ML estimates

* NdMg2Zn10 [Fmmm]: ML-r²SCAN resistivity scaling figure of merit ρλ for the best axis 13.1 ×10⁻¹⁶ Ω m²
* Po9Sb8Te3S4 [P-3m1]: ML-r²SCAN+rVV10 Poisson's ratio 0.237